Machine-learning estimates, not calculations

Crystal  Method  Work of separation [J/m²]
LaRu2(100) (Fd-3m) on MnIr(112) (P4/mmm)  ML-predicted r²SCAN+rVV10  4.2
Ba2MgWO6(110) (Fm-3m) on ZrOS(110) (P213)  ML-predicted r²SCAN+rVV10  1.6
Rh(111) (Fm-3m) on Ti2Se(010) (Pnnm)  ML-predicted r²SCAN+rVV10  4.3
P63/mmc Zn(10-10) on I41/amd YSi2(103)  ML-predicted r²SCAN+rVV10  1.3